Machine-learning estimates, not calculations

Mo5Si3 (100) on top of TmN (100)
functional: surrogate r2SCAN+rVV10
remark: this method failed a lab check: work of separation
interface separation energy: 2.9 J/m2

ZrMo2 (100) on top of Cr5B3 (001)
functional: surrogate r2SCAN+rVV10
interface separation energy: 5.35 J/m2

Mg2GeO4 (110) on top of TlBr (100)
functional: surrogate r2SCAN+rVV10
interface separation energy: 0.85 J/m2

Pd4Se (100) on top of perovskite CaSnO3 (100)
functional: surrogate r2SCAN+rVV10
remark: this method failed a lab check: work of separation
interface separation energy: 1.61 J/m2

Fm-3m RbF(100) on I4/mmm Ba2HfS4(001)
functional: surrogate r2SCAN+rVV10
interface separation energy: 0.37 J/m2

Ge (100) on top of ScF3 (110)
functional: surrogate r2SCAN+rVV10
interface separation energy: 0.49 J/m2

P42/mnm CoGa3(100) on Fdd2 Ba3P4(100)
functional: surrogate r2SCAN+rVV10
remark: this method failed a lab check: work of separation
interface separation energy: 1.66 J/m2

Fm-3m Au(110) on Pm-3m BaMoO3(100)
functional: surrogate r2SCAN+rVV10
interface separation energy: 1.53 J/m2

MgO (100) on top of Li2CeP2 (10-11)
functional: surrogate r2SCAN+rVV10
interface separation energy: 0.52 J/m2

R-3m RbLuS2(0001) on P-3m1 Er2O2Se(0001)
functional: surrogate r2SCAN+rVV10
interface separation energy: 0.27 J/m2

ZrRu (100) on top of Mo2C (010)
functional: surrogate r2SCAN+rVV10
interface separation energy: 4.63 J/m2

R-3m Sb(0001) on Pnma BiF3(100)
functional: surrogate r2SCAN+rVV10
remark: this method failed a lab check: work of separation
interface separation energy: 0.35 J/m2